Estimates, from a fitted model

For each compound: ML-estimated direct gap [eV]; ML-estimated band gap [eV]; ML-estimated enthalpy of formation [eV atom⁻¹]
YCu0.384Ag0.016Te2 is 0.73 0.57 -1.2
In4P2O3 is 1.49 1.25 -1.1
P63/mmc C2O is 3.88 3.43 -0.14
GeO0.22Te0.78 is 0.52 0.66 -0.33
Cmc2_1 Rb2SnS3 is 3.41 2.89 -1.1
Zn2H13C4N7 is 5.76 5.03 -0.14
Sn0.9In0.1S is 1.29 1.10 -0.49
RbIn3Fe2P2Se4 is 1.17 1.07 -0.61